Estimates for ideal, clean interfaces

film of Mo2N(101) [I41/amd] on Ta2GaC(0001) [P63/mmc]
functional: surrogate r²SCAN+rVV10
W_sep: 4.83 J m⁻²

film of ScSb(100) [Fm-3m] on VH2(110) [Fm-3m]
functional: surrogate r²SCAN+rVV10
W_sep: 1.73 J m⁻²